## Ag₂IrF₆ (#136)
ML-hybrid DFT (HSE06) results
predicted Eg: 1.83 eV

## Ba₃Mg₂Zn₃(171) surface (#63)
ML-DFT (r2SCAN) results
surface energy: 0.50 J m⁻²

## Ta₀.₇Al₀.₃O₂.₂ on a Ge₇Sn substrate
ML-r2SCAN with hybrid band edges results
remark: a learned potential made the glass; this method failed a lab check
conduction band discontinuity (Ta₀.₇Al₀.₃O₂.₂ minus Ge₇Sn): 2.28 eV

## interface of In₀.₁₈₇₅Al₀.₆₈₇₅Ga₀.₁₂₅N with Ga₀.₈₁₂₅In₀.₁₈₇₅N, pseudomorphic on In₀.₂₅Ga₀.₇₅N(0001)
ML-HSE06 with spin–orbit coupling results
remark: this method failed a lab check
conduction-band edge of In₀.₁₈₇₅Ga₀.₈₁₂₅N above that of In₀.₁₈₇₅Al₀.₆₈₇₅Ga₀.₁₂₅N: -0.71 eV

## Sr₃PtGa₃(021) surface (#12)
ML-DFT (r2SCAN) results
WF: 2.41 eV

## interface of Pb₀.₅Ca₀.₅HfO₃ with Pb₀.₅Sr₀.₅TiO₃, pseudomorphic on Sr₀.₅Pb₀.₅HfO₃(001)
an ML model of a dielectric-dependent hybrid with spin–orbit coupling results
remark: this method failed a lab check
valence-band edge of Ca₀.₅Pb₀.₅HfO₃ above that of Sr₀.₅Pb₀.₅TiO₃: 0.00 eV

## Ga₀.₇Al₀.₃O₁.₀₉N₀.₂₇ on an InGaSb₂ substrate
ML-r2SCAN with hybrid band edges results
remark: a learned potential made the glass; this method failed a lab check
conduction band discontinuity (Ga₀.₇Al₀.₃O₁.₀₉N₀.₂₇ minus InGaSb₂): 1.19 eV

## C₁₃H₉BrOCr (#4)
ML-r2SCAN+rVV10 results
CBM effective mass: 8.8 mₑ

## CaO₂ (#227)
ML-DFT (r2SCAN) results
mh*: 2.12 mₑ

## FeTe₂ (#58), iridium on the tellurium site
ML-r2SCAN with HSE06 band edges results
remark: further charges may be stable
ε(-/0) − Ev: 0.46 eV

## GdH₂ (#225)
ML-DFT (r2SCAN) results
intrinsic resistivity at 300 K: 22.8 μΩ·cm

## a-SiO₂/a-HfO₂ interface with Ta–La oxide interlayer (cation ratio 75:25)
ML-DFT (r2SCAN) results
remark: a learned potential made the glass; this method failed a lab check; the HfO2 is largely crystalline
ΔVth: -0.264 V

## Sr₂LuO₂(PO₄) (#36), (131) face
ML-r2SCAN+rVV10 results
ionization potential: 4.87 eV

## In0.6875Ga0.3125As0.625Sb0.375/In0.9375Al0.0625As on InP(001)
ML-HSE06 with spin–orbit coupling results
remark: this method failed a lab check
valence-band edge of In₀.₆₈₇₅Ga₀.₃₁₂₅As₀.₆₂₅Sb₀.₃₇₅ above that of In₀.₉₃₇₅Al₀.₀₆₂₅As: 0.45 eV

## Ni3Si on CdS(0001)
ML-DFT (r2SCAN) results
energy per unit interface area: 1.19 J m⁻²

## Zn3BeTe4 (I-42m), (102) surface
ML-r2SCAN+rVV10 results
ionization potential: 5.45 eV

## amorphous Co₀.₄₈Mo₀.₄₆Ta₀.₀₆
ML-DFT (r2SCAN) results
remark: a learned potential made the glass
formation energy per atom: 0.24 eV/atom

## InAlP₂ (001)/ScPt₃ interface
ML-r2SCAN with HSE06 band edges results
remark: this method failed a lab check
ΦBn: 0.99 eV

## PrPt₅(303̄1) surface (#191)
ML-r2SCAN+rVV10 results
WF: 4.61 eV

## PbRuF6 (C2/c)
ML-r2SCAN+rVV10 results
predicted Eg: 0.70 eV

## Ba₂GaTaO₆ (#225), potassium on the barium site
an ML model of the study of a defect (r2SCAN, against HSE06's band edges, with one trapped carrier's self-interaction removed) results
remark: further charges may be stable
defect formation energy at mid-gap under the most favorable growth conditions: -0.41 eV

## amorphous yttrium aluminum oxynitride (Y₀.₇₈Al₀.₂₂O₀.₆₅₉N₀.₅₆₁)
ML-r2SCAN with HSE06's shift results
remark: a learned potential made the glass; this method failed a lab check
predicted optical band gap Eg from the Tauc plot: 3.26 eV

## RhGe on Si(111)
ML-r2SCAN with HSE06 band edges results
remark: this method failed a lab check
ΦBn: 0.60 eV

## NaBa₄CuO₄(CO₃)₂(110) surface (#121)
ML-DFT (r2SCAN) results
surface energy: 0.75 J m⁻²

## amorphous Ge84Y16 oxynitride with 24% N
ML-DFT (r2SCAN) results
remark: a learned potential made the glass
formation energy per atom: -1.92 eV/atom

## amorphous S₀.₆₂As₀.₂₃Ge₀.₁₅
an ML model of a learned potential results
ρ: 2.75 g/cc

## molybdenum in aluminum at 450 K
ML-DFT (r2SCAN) results
free energy of grain boundary segregation: -0.36 eV

## Mg₂Rh₃B₂ (#59)
ML-DFT (r2SCAN) results
intraband plasma frequency: 3.75 eV

## a-SiO₂/a-HfO₂ interface with Ta–Zr oxide interlayer (cation ratio 50:50)
ML-DFT (r2SCAN) results
remark: a learned potential made the glass; this method failed a lab check; the HfO2 is largely crystalline
ΔVth: -0.116 V

## CdZnSn₂Sb₄ (#82)
ML-HSE06 with spin-orbit coupling results
predicted Eg: 0.14 eV

## ordered Ba₀.₈Ca₀.₂S(101̄10) surface (#166), from the bulk band edges
ML-hybrid DFT (HSE06) results
ionization potential: 4.97 eV

## interface of LaSc₀.₂₅Al₀.₇₅O₃ with K₀.₅Ag₀.₅Nb₀.₇₅Sb₀.₂₅O₃, pseudomorphic on CaTiO₃(001)
an ML model of a dielectric-dependent hybrid with spin–orbit coupling results
remark: this method failed a lab check
conduction-band edge of K₀.₅Ag₀.₅Nb₀.₇₅Sb₀.₂₅O₃ above that of LaAl₀.₇₅Sc₀.₂₅O₃: -3.02 eV